| formula | space group | case | method | remark | transition level above valence band (0/-1) [eV] |
|---|---|---|---|---|---|
| osmium sesquisilicide | Pbcn, orthorhombic | manganese atom occupying a silicon lattice site | ML-DD-RSH-CAM | further charges may be stable | 0.6 |
| Ti4WO11 | P21/m | N on O's site | ML-DFT-HSE06 | further charges may be stable | 1.3 |
| LiSr$_2$B$_5$O$_{10}$ | P2$_1$/m, monoclinic | vacant strontium site | ML-DD-RSH-CAM | further charges may be stable | 2.5 |
| copper(I) dicyanamide | Cmcm, orthorhombic | cobalt atom occupying a copper lattice site | ML-DD-RSH-CAM | further charges may be stable | 4.8 |
| Tb$_3$CuSnS$_7$ | P6$_3$, hexagonal | aluminum atom occupying a tin lattice site | ML-r2SCAN with HSE06 band edges | further charges may be stable; 4f levels left out | 0.4 |
| HgCd$_2$Te$_3$ | Cmc2$_1$, orthorhombic | magnesium atom occupying a mercury lattice site | ML-r2SCAN+rVV10 with HSE06 band edges | further charges may be stable | 1.5 |
| ordered ZnGe$_{0.5}$Si$_{0.5}$N$_2$ | I$\bar{4}$, tetragonal | aluminum atom occupying a zinc lattice site | ML-r2SCAN with HSE06 band edges | further charges may be stable | 4.1 |
| BaMgHfSe$_4$ | Pnma, orthorhombic | vacant magnesium site | ML-r2SCAN+rVV10 with HSE06 band edges | further charges may be stable | 0.4 |
| YGa$_7$N$_8$ | Immm, orthorhombic | nitrogen-on-gallium antisite defect | ML-r2SCAN with HSE06 band edges | further charges may be stable | 1.7 |
| molybdenum disulfide | R3m, rhombohedral | tantalum atom occupying a molybdenum lattice site | ML-r2SCAN+rVV10 with HSE06 band edges | further charges may be stable | 0.1 |
| silver aluminate | R$\bar{3}$m, rhombohedral | magnesium atom occupying an aluminum lattice site | ML-DFT-HSE06 | further charges may be stable | 0.0 |
| TlZrF$_5$ | P2$_1$/c, monoclinic | thallium-on-fluorine antisite defect | ML-r2SCAN+rVV10 with HSE06 band edges | further charges may be stable | 4.0 |
| ThPoO | P4/nmm, tetragonal | sulfur atom occupying an oxygen lattice site | ML-DD-RSH-CAM | further charges may be stable | 1.2 |
| CaZnSi$_2$O$_6$ | C2/c, monoclinic | aluminum atom occupying a silicon lattice site | ML-DFT-HSE06 | further charges may be stable | 1.1 |
| C$_{20}$H$_{20}$CoN$_2$O$_8$ | P$\bar{1}$, triclinic | carbon-on-oxygen antisite defect | ML-r2SCAN with HSE06 band edges | further charges may be stable | 2.2 |
| barium fluoride | Fm$\bar{3}$m, cubic | interstitial hydrogen atom | ML-DFT-HSE06 | further charges may be stable | 6.0 |
| MoO3 | P21/m | Se on O's site | ML-r2SCAN+rVV10 with HSE06 band edges | further charges may be stable | 2.8 |
| LaIn$_7$O$_{12}$ | C2/c, monoclinic | vacant oxygen site | ML-DD-RSH-CAM | further charges may be stable | 4.2 |
| zinc oxide | P6$_3$mc, hexagonal | nitrogen atom occupying an oxygen lattice site | ML-r2SCAN with HSE06 band edges | further charges may be stable | 1.5 |
| Sr2CaBN3 | P4/mmm | Li on Sr's site | ML-r2SCAN with HSE06 band edges | further charges may be stable | 0.1 |
| CsAsSe$_2$ | Pbca, orthorhombic | carbon atom occupying an arsenic lattice site | ML-DD-RSH-CAM | further charges may be stable | 1.2 |
| ZrO2 | Pbca | Tm on Zr's site | ML-r2SCAN with HSE06 band edges | further charges may be stable; 4f levels left out | 0.8 |
| Dy2O3 | P-3m1 | Mg on Dy's site | ML-r2SCAN with HSE06 band edges | further charges may be stable; 4f levels left out | 0.9 |
| Ga$_2$Al$_2$As$_2$O$_9$ | Pbam, orthorhombic | germanium atom occupying an arsenic lattice site | ML-r2SCAN with HSE06 band edges | further charges may be stable | 2.2 |
| silver metaborate | Cc, monoclinic | silicon atom occupying a boron lattice site | ML-DFT-HSE06 | further charges may be stable | 1.1 |
| SrZnS$_2$ | Pna2$_1$, orthorhombic | sulfur self-interstitial | ML-r2SCAN with HSE06 band edges | further charges may be stable | 2.1 |
| Sn$_3$O$_3$N$_2$ | Cmcm, orthorhombic | indium atom occupying a tin lattice site | ML-DFT-HSE06 | further charges may be stable | 0.6 |
| C$_6$H$_4$N$_4$O$_3$Zn | P2$_1$/c, monoclinic | fluorine atom occupying an oxygen lattice site | ML-DFT-HSE06 | further charges may be stable | 1.9 |
| Si$_{20}$S$_{39}$ | P1, triclinic | vacant sulfur site | ML-DFT-HSE06 | further charges may be stable | 3.0 |
| SrMoO4 | P21/c | interstitial H | ML-DFT-HSE06 | further charges may be stable | 5.0 |
| WOsS$_4$ | P$\bar{3}$m1, trigonal | tantalum atom occupying a tungsten lattice site | ML-r2SCAN+rVV10 with HSE06 band edges | further charges may be stable | 0.1 |